Task: estimate the ML-r²SCAN result for a pair of Lu_Ta and Ta_Lu antisite defects in Lu1 O4 Ta1 (space group P2/c) (charge: 0).
Answer: formation energy of a close antisite pair 2.35 eV

Task: estimate the ML-r²SCAN result for C5 Co1 Ta5 Tc1 (space group P4/nmm).
Answer: bulk modulus K 307 GPa

Q: What does ML-r²SCAN give for Mn1 Pd2 Tb2 (space group Cmce)?
A: The bulk modulus K is 90 GPa.

Task: estimate the ML-r²SCAN+rVV10 result for amorphous Al40Y33Si24B3 oxide (remark: a learned potential made the glass).
Answer: formation energy -3.37 eV/atom

Q: What does ML-r²SCAN give for Al1 Ga1 Mn2 Ni2 W2 (space group P$\bar{4}$m2)?
A: The shear modulus is 92 GPa.

Task: estimate the ML-r²SCAN result for Ga2 Ge1 N4 Zn1 (space group I$\bar{4}$2m).
Answer: electronic contribution to the dielectric constant from r2SCAN 5.59

Q: What does ML-HSE06+SOC give for an InP/Al$_{0.0625}$Ga$_{0.9375}$As$_{0.25}$Sb$_{0.75}$ heterostructure on InP(110) (remark: this method failed a lab check)?
A: The band offset VBM(InP) − VBM(Al$_{0.0625}$Ga$_{0.9375}$As$_{0.25}$Sb$_{0.75}$) is -1.07 eV.

Task: estimate the ML-r²SCAN result for Mg3Hg2S5 (space group C2/c).
Answer: direction-averaged coefficient of linear thermal expansion (CLTE) at 300 K 8.0 ppm/K

Q: What does ML-r²SCAN give for Ir2 Y3 Zn3 (space group Cmcm)?
A: The formation enthalpy is -0.65 eV/atom.

Task: estimate the ML-r²SCAN result for Ga1 Ge2 N1 O16 Pt4 (space group Pmma).
Answer: formation enthalpy -0.95 eV/atom

Task: estimate the ML-r²SCAN+rVV10 result for rock salt-type TiC(110) with a Rh(111) overlayer (remark: this method failed a lab check).
Answer: ideal work of separation 5.29 J m⁻²

Task: estimate the ML-GGA-PBEsol result for Ac1 In1 O3 (space group R3c).
Answer: shear modulus 51 GPa

Q: What does ML-HSE give for Ti$_2$H$_9$C$_{19}$N$_{15}$O$_2$ (space group P1)?
A: The estimated bandgap energy is 2.08 eV.

Q: What does ML-HSE give for Br1 Ca2 Nb1 O4 (space group R3)?
A: The estimated bandgap energy is 5.29 eV.

Task: estimate the ML-r²SCAN result for Al2GaPSe3 (space group P3).
Answer: m$_e$* 0.34 m_e

Q: What does ML-r²SCAN+U give for a (001)-oriented Li2 Ni3 O7 Sr1 surface (space group I4$_1$/amd)?
A: The surface energy γ is 1.00 J m⁻².